Estimated by a model fitted to DFT

ML-predicted HSE06 predicts that a vacant N site directly beside a single P atom replacing Al in wurtzite AlN (remark: shallow levels aren't counted) has a +3/+2 thermodynamic level (from VBM) of 2.31 eV.
surrogate HSE06 predicts that a Be_In substitution beside a Be_In substitution in bixbyite In2O3 (remark: shallow levels aren't counted) has a ε(-1/-2) above the valence band maximum of 1.81 eV.
ML-estimated HSE06 predicts that Al on the Hf sublattice directly beside interstitial Fe in HfO2 [Pca21] (remark: shallow levels aren't counted) has a transition level above valence band (0/-1) of 4.06 eV.
ML-predicted HSE06 predicts that a Ni_i interstitial beside F on the O site in α-Al2O3 (remark: shallow levels aren't counted) has a transition level above valence band (-2/-3) of 8.05 eV.
surrogate HSE06 gives a nearest-neighbor pair of an Y_Ti substitution and Ga substituting for Ti in rutile TiO2 (remark: shallow levels aren't counted) a thermodynamic +1/0 level above the valence band of 0.32 eV.
ML-HSE06 predicts that Bi on Si's site next to interstitial Co in Si-I (remark: shallow levels aren't counted) has a transition level above valence band (+2/+1) of 0.71 eV.
estimated HSE06 gives a nearest-neighbor pair of a Zn_Ga substitution and an In_Ga substitution in beta-Ga2O3 [C2/m] (remark: shallow levels aren't counted) a ε(0/-1) above the valence band maximum of 0.98 eV.
ML-HSE06 predicts that a vacancy of O next to interstitial Be in hexagonal La2O3 (remark: shallow levels aren't counted) has a +1/0 thermodynamic level (from VBM) of 4.32 eV.